These calculated values have been blurred a little, so none is exact

* HfZrO4 (space group Pc), complex of substitutional Y on the Hf site and the Ti-on-Hf substitution at nearest-neighbour separation, an ordered alloy: approximate HSE06 transition level for 0/-1 relative to the VBM 0.7 eV
* ferroelectric orthorhombic HfO2, silicon in place of one hafnium atom beside carbon in place of one oxygen atom: approximate HSE06 (remark: the host may rearrange around C_O–Si_Hf(+6); C_O–Si_Hf(+6) may not be converged) +6/+4 charge-state transition energy above the VBM 1.94 eV
* α-Al2O3, complex of Ca at an Al site and F on the O site: approximate HSE06 transition level above valence band (+2/+1) 0.28 eV
* bixbyite Y2O3, Ge occupying one Y site immediately neighbouring a single N atom replacing O: approximate HSE06 ε(+1/0) − E_V 2.21 eV